Compound  Symmetry  Method  Compression modulus [GPa]
Mg3Sc2S6  P-31c  ML-r2SCAN  73
cubic cadmium manganese oxide (CdMn<sub>2</sub>O<sub>8</sub>)  P2<sub>1</sub>3, cubic  ML-r2SCAN+U  32.2
hexagonal rubidium gold oxide (Rb<sub>9</sub>Au<sub>3</sub>O<sub>2</sub>)  P-6m2, hexagonal  ML-r2SCAN  12.2
triclinic BaCaY<sub>4</sub>Po<sub>8</sub>  P-1, triclinic  ML-r2SCAN+rVV10  32.0